Estimates for ideal, clean interfaces

rhombohedral PdCoO2(01-12) covered by orthorhombic Pd3S(111)
functional: estimated r²SCAN+rVV10
work of separation: 1.89 J/m²

hexagonal Ti2InN(0001) covered by tetragonal MnPt(001)
functional: estimated r²SCAN+rVV10
work of separation: 4.19 J/m²

orthorhombic AlGaN2(010) [wurtzite (10-10)] covered by cubic HfB12(111)
functional: estimated r²SCAN+rVV10
remark: this method failed a lab check: work of separation
work of separation: 3.02 J/m²

R-3m CdCl2(0001) on P42/mnm SnO2(101)
functional: estimated r²SCAN+rVV10
work of separation: 0.26 J/m²

orthorhombic LaAsTe(001) covered by cubic Ta(110)
functional: estimated r²SCAN+rVV10
remark: this method failed a lab check: work of separation
work of separation: 1.83 J/m²

Na(110)–W5Si3-type Mo5Si3(101) interface
functional: estimated r²SCAN+rVV10
remark: this method has passed no lab check, and failed one on pairs that react
work of separation: 1.52 J/m²

hexagonal TaSi2(10-10) covered by hexagonal Pt2Si3(0001)
functional: estimated r²SCAN+rVV10
work of separation: 3.17 J/m²

cubic Al(110) covered by orthorhombic ZrSi2(021)
functional: estimated r²SCAN+rVV10
work of separation: 2.08 J/m²